Surrogate-model predictions

* 2H-MoS2 (P63/mmc), interstitial C next to interstitial O: ML-predicted HSE06 (remark: shallow levels aren't counted) +1/0 level relative to the VBM 0.74 eV
* HfO2 (Pca21), Al on Hf's site next to P on Hf's site: ML-predicted HSE06 complex binding energy, Al_Hf(-1) + P_Hf(-3) → Al_Hf–P_Hf(-4) 0.11 eV
* zinc-blende SiGe, Ru_Si substitutional defect and F substituting for Ge on neighbouring sites, an ordered alloy: ML-predicted HSE06 pair binding energy (F_Ge(-1) + Ru_Si(0) → F_Ge–Ru_Si(-1)) 1.55 eV
* 4H-SiC (P63mc), nearest-neighbour configuration of one H atom in place of a host C atom and Mg at a site normally held by Si: ML-HSE06 (remark: shallow levels aren't counted) -1/-2 level relative to the VBM 2.05 eV
* α-Al2O3, Sn on Al's site next to a vacancy of O: surrogate HSE06 fixed-charge binding energy (q = -3) 2.55 eV
* InGaZnO4 (P2/m), complex of substitutional Hf on the In sublattice and Ta in place of one In atom, an ordered alloy: ML-HSE06 pair binding energy (Hf_In(+1) + Ta_In(+2) → Hf_In–Ta_In(+3)) -0.31 eV
* bixbyite Y2O3, nearest-neighbour configuration of Na at a site normally held by Y and the O monovacancy: estimated HSE06 defect-pair binding energy for Na_Y(-2) + v_O(+1) → Na_Y–v_O(-1) 0.98 eV
* zinc-blende GaAs, Be on Ga's site next to Ti on Ga's site: ML-estimated HSE06 complex binding energy, Be_Ga(-1) + Ti_Ga(+1) → Be_Ga–Ti_Ga(0) 0.28 eV
* In0.5Ga0.5As, with In and Ga in alternate (001) planes (the real alloy is mostly random), nearest-neighbour pair of the Ti_In substitutional defect and the In vacancy: ML-estimated HSE06 (remark: shallow levels aren't counted) ε(-1/-2) above the valence band maximum 0.56 eV
* Si2N2O (Cmc21), interstitial Re carrying total charge +2, orthorhombic: estimated r2SCAN migration barrier 0.85 eV
* rutile GeO2, nearest-neighbour pair of one B atom in place of a host Ge atom and C occupying one O site: ML-estimated HSE06 (remark: shallow levels aren't counted) thermodynamic charge transition level (+3/+1) from the valence band 2.14 eV
* ZrSiO4 (I41/amd), S on the O site paired with a O vacancy carrying total charge +2, zircon-type: estimated HSE06 energy barrier for diffusion (excluding formation) 2.38 eV